ML-r2SCAN+rVV10 gives a (001) slab of tetragonal InLaLi2Se4 (space group P4/n, No. 85) an ionisation energy of 5.73 eV.

ML-HSE06 hybrid DFT gives MgCd3TeSe3 (space group R-3m) an estimated band-gap energy of 1.00 eV.